Estimated by a model fitted to DFT

P4/mmm CuAu(001) on R-3m CuAlO2(01-12)
functional: ML-r2SCAN+rVV10
remark: this method failed a lab check: work of separation
work of interfacial separation: 1.44 J/m2

Fm-3m Al(110) on Fm-3m ZrN(100)
functional: ML-r2SCAN+rVV10
work of interfacial separation: 1.59 J/m2

monoclinic molybdenum dioxide (101̄)/thallium fluoride (100) junction
functional: ML-r2SCAN+rVV10
remark: this method failed a lab check: work of separation
work of interfacial separation: 0.45 J/m2

vanadium(100)/Sb₂Te₂Se(0001) junction
functional: ML-r2SCAN+rVV10
remark: this method failed a lab check: work of separation
work of interfacial separation: 2.43 J/m2

triclinic HZO(101) [baddeleyite (-101)]/calcium chloride (100) junction
functional: ML-r2SCAN+rVV10
work of interfacial separation: 0.67 J/m2

silicon carbide (110) (zinc blende structure)/tantalum(110) interface
functional: ML-r2SCAN+rVV10
remark: this method failed its lab check
work of separation (WoS): 4.07 J/m2

yttrium orthoaluminate (001) (orthorhombic perovskite structure)/molybdenum(110) interface
functional: ML-r2SCAN+rVV10
remark: this method failed a lab check: a work of adhesion's change between two substrates
work of separation (WoS): 1.99 J/m2

beryllium silicon nitride (010)/barium hexafluorogermanate (011̄2) junction
functional: ML-r2SCAN+rVV10
work of interfacial separation: 1.32 J/m2

rhodium(100)/tantalum hemicarbide (0001) junction
functional: ML-r2SCAN+rVV10
work of interfacial separation: 6.81 J/m2

Fm-3m Al(110) on P4/mbm Mo3B2(201)
functional: ML-r2SCAN+rVV10
work of interfacial separation: 3.12 J/m2

R-3m Bi(0001) on P63/m LaBr3(10-10)
functional: ML-r2SCAN+rVV10
remark: this method failed a lab check: work of separation
work of interfacial separation: 0.34 J/m2

SrMg₂Bi₂(0001)/SrIn₂P₂(0001) junction
functional: ML-r2SCAN+rVV10
work of interfacial separation: 1.07 J/m2

I41md NbAs(001) on Aea2 Si2CN4(100)
functional: ML-r2SCAN+rVV10
remark: this method failed a lab check: work of separation
work of interfacial separation: 3.16 J/m2

niobium monoboride (010) (CrB structure)/antimony(0001) interface
functional: ML-r2SCAN+rVV10
remark: this method has passed no lab check, and failed one on pairs that react
work of separation (WoS): 2.14 J/m2

palladium silicide (101̄0)/CsAgO(100) junction
functional: ML-r2SCAN+rVV10
remark: this method failed a lab check: work of separation
work of interfacial separation: 0.78 J/m2

antimony(0001)/PaIr₃(111) junction
functional: ML-r2SCAN+rVV10
work of interfacial separation: 2.05 J/m2